Machine-learning estimates, not calculations

{"formula": "ScPd3(111)/Rb2O(111)", "xc": "ML-predicted r2SCAN+rVV10", "remark": "this method failed a lab check: work of separation", "ideal work of separation (W_sep) [J m⁻²]": 0.65}
{"formula": "Co2MnAl(111)/Ag2BaGeS4(100)", "xc": "ML-predicted r2SCAN+rVV10", "remark": "this method failed a lab check: work of separation", "ideal work of separation (W_sep) [J m⁻²]": 2.06}
{"formula": "Pt(100)/Sr3SnO(100)", "xc": "ML-predicted r2SCAN+rVV10", "ideal work of separation (W_sep) [J m⁻²]": 3.03}
{"formula": "Cd(0001) on MgCO3(10−14)", "xc": "ML-predicted r2SCAN+rVV10", "remark": "this method failed a lab check: a work of adhesion's change between two substrates", "separation work [J m⁻²]": 0.36}
{"formula": "Pd3Sn(100)/NdHg(100)", "xc": "ML-predicted r2SCAN+rVV10", "ideal work of separation (W_sep) [J m⁻²]": 3.95}
{"formula": "Pnma BiCuS2(100) on Pnma MoO3(100)", "xc": "ML-predicted r2SCAN+rVV10", "ideal work of separation (W_sep) [J m⁻²]": 0.45}
{"formula": "AlTi4N3(0001)/Mo(110)", "xc": "ML-predicted r2SCAN+rVV10", "ideal work of separation (W_sep) [J m⁻²]": 5.7}
{"formula": "F-43m Li2AgSb(110) on Fd-3m ZnAl2O4(110)", "xc": "ML-predicted r2SCAN+rVV10", "ideal work of separation (W_sep) [J m⁻²]": 1.3}
{"formula": "Im-3m Fe(111) on Pm-3m LaSn3(110)", "xc": "ML-predicted r2SCAN+rVV10", "ideal work of separation (W_sep) [J m⁻²]": 2.67}
{"formula": "P-6m2 WC(10-10) on Fm-3m VH2(110)", "xc": "ML-predicted r2SCAN+rVV10", "ideal work of separation (W_sep) [J m⁻²]": 4.36}
{"formula": "NbRu(101)/Ti3Al(0001)", "xc": "ML-predicted r2SCAN+rVV10", "ideal work of separation (W_sep) [J m⁻²]": 4.56}
{"formula": "ScPt(110)/InS(010)", "xc": "ML-predicted r2SCAN+rVV10", "remark": "this method failed a lab check: work of separation", "ideal work of separation (W_sep) [J m⁻²]": 2.04}
{"formula": "Li(110)/Dy2O2Te(103)", "xc": "ML-predicted r2SCAN+rVV10", "remark": "this method failed a lab check: work of separation", "ideal work of separation (W_sep) [J m⁻²]": 1.32}
{"formula": "Pnma Pt2Ge3(100) on P4/mbm Ta3B2(100)", "xc": "ML-predicted r2SCAN+rVV10", "ideal work of separation (W_sep) [J m⁻²]": 5.85}
{"formula": "I41/amd WB(001) on Fm-3m ZrO2(111)", "xc": "ML-predicted r2SCAN+rVV10", "remark": "this method failed a lab check: work of separation", "ideal work of separation (W_sep) [J m⁻²]": 1.3}
{"formula": "VRh3(100)/Tc(0001)", "xc": "ML-predicted r2SCAN+rVV10", "ideal work of separation (W_sep) [J m⁻²]": 5.38}